Estimates, from a fitted model

# ML-estimated band-gap energy [electron volts]; ML-estimated high-frequency dielectric constant; ML-estimated atomic volume [Å³]; ML-estimated compression modulus [gigapascals]
Hf0.25Zr0.75S2 (P-3m1): 1.69 7.5 22.5 38
Bi0.4Sb7.6I2O11: 2.43 5.6 19.65 33
BiSSe0.1I0.9: 1.44 10.0 30.0 24
As2S0.3Te2.7: 0.78 36.8 27.8 35
BaGe7P10 (P1): 1.19 11.6 21.8 48
SbBi4S3F11: 3.02 4.05 16.99 37
Co1.2Ni0.8AlO4 (Fd-3m): 2.36 4.34 9.44 210
Ba2.72Sr0.28V2O8: 3.66 3.62 15.81 70
Yb2Cd0.18Zn0.82S4: 2.51 5.4 22.9 72
Ba0.25Sr0.75Te: 3.34 5.4 38.1 36
Nd0.75Dy0.25ClO: 4.71 4.04 18.01 90
MnSi0.4Ge1.6O6: 2.57 4.00 11.96 90
Cs1.97Rb0.03KBiCl6 (Fm-3m): 3.32 3.05 34.7 17
KV0.08As1.92HO6: 3.53 2.75 13.67 37
Ba3Bi2WO9 (P-3c1): 2.67 5.4 16.13 90
KLi4PO5: 7.05 2.44 10.80 61
Br0.52Cl2.48CsPb: 2.84 3.75 35.3 19
TiSO3: 2.66 4.11 12.84 49
Li4WSe5: 2.19 4.33 24.7 15
Cs2SnBr1.4Cl4.6: 4.04 2.84 32.0 10
Cd0.96Hg0.04Se: 1.54 6.3 28.1 52
CaTe10Bi2B4: 0.72 12.2 28.2 28
K3BSb2: 1.70 5.3 35.5 15
BaMn2Ta2O11: 2.05 4.51 14.09 73
Mg2AsClO4: 5.70 2.74 13.98 66